Surrogate-model predictions

crystal	symmetry	system	theory	remark	result
CaF2	Fm-3m	chromium migration by the interstitial mechanism, fluorite-type, charge +3	ML-r2SCAN	-	kinetic barrier to long-range diffusion 2.46 eV
beta-Ga2O3	C2/m	Ta on the Ga sublattice as a nearest neighbour of one Fe atom in place of a host Ga atom	estimated HSE06	shallow levels aren't counted	distance of the +2/+1 level below the conduction band 1.33 eV
hafnon (HfSiO4)	-	B on Hf's site next to interstitial C	estimated HSE06	shallow levels aren't counted	position of the 0/-1 level above the VBM 4.23 eV
cubic ZnS	-	Na at an interstitial site and one Fe atom in an interstitial position side by side	ML-estimated HSE06	shallow levels aren't counted	+2/+1 ionization level above the VBM 1.7 eV
α-Al2O3	-	N on O's site next to interstitial Co	surrogate HSE06	shallow levels aren't counted	E(+3/+2) − E_VBM 0.49 eV
4H-SiC	-	Mg on the Si site next to interstitial Na	ML-estimated HSE06	shallow levels aren't counted	energy of the +1/0 transition above the valence band top 0.28 eV
monoclinic ZrO2	-	Si-on-Zr substitution in the first coordination shell of an extra Fe atom between lattice sites	surrogate HSE06	-	charge-conserving binding energy for Si_Zr(0) + Fe_i(+3) → Si_Zr–Fe_i(+3) 1.21 eV
hexagonal GeO2	-	Ti_Ge-Cu_i complex	ML-predicted HSE06	-	binding energy for Ti_Ge(0) + Cu_i(+1) → Ti_Ge–Cu_i(+1) 0.21 eV
rock-salt TiN	-	Si on N moving with a neighbouring V_N	ML-estimated r2SCAN	-	hopping barrier for long-range diffusion 4.03 eV
Ge	-	substitutional vanadium impurity neighboring a substitutional As impurity	ML-predicted HSE06	-	Eb (n-type limit, EF = Ec, energy released on pairing) 0.74 eV
GaP	-	interstitial Re atoms carrying total charge +2, zinc-blende	ML-predicted r2SCAN	-	migration barrier 1.24 eV
monoclinic HfO2	P21/c	C on O's site next to Li on Hf's site	surrogate HSE06	-	binding energy for E_F pinned at mid-gap 4.47 eV